Estimates from a network trained on simulations for real and hypothetical materials (not simulated directly).

ML-r²SCAN run on Ti4CoIr [R3m] finished: 650 nm reflectance = 56.1 %
ML-r²SCAN run on monoclinic Zr2Cu2Ga3 intermetallic [C2/m] finished: 650 nm reflectance = 52.9 %
ML-r²SCAN run on tetragonal samarium mercury telluride (SmHgTe) [I4/mmm] finished: 650 nm reflectance = 36.9 %
ML-r²SCAN run on orthorhombic barium ruthenium silicide (BaRu2Si2) [Fddd] finished: 650 nm reflectance = 42.9 %
ML-r²SCAN run on trigonal iridium indium boride (IrInB) [P-3m1] finished: 650 nm reflectance = 47.4 %
ML-r²SCAN run on trigonal YMg2GaAgPd5 [P-3m1] finished: 650 nm reflectance = 60.2 %
ML-r²SCAN run on orthorhombic Pd4PtSn intermetallic [Cmmm] finished: 650 nm reflectance = 65.8 %
ML-r²SCAN run on Sc8As3Te3S [R-3m] finished: 650 nm reflectance = 32.0 %
ML-r²SCAN run on monoclinic Mn2In3Co2CuRu [C2/m] finished: 650 nm reflectance = 54.8 %
ML-r²SCAN run on Ba2Ir4InGe3 [P-4m2] finished: 650 nm reflectance = 53.6 %
ML-r²SCAN run on cubic yttrium nickel selenide (Y2NiSe) [Fm-3m] finished: 650 nm reflectance = 36.5 %
ML-r²SCAN run on tetragonal Sc2TaRh9 intermetallic [P4/mmm] finished: 650 nm reflectance = 68.6 %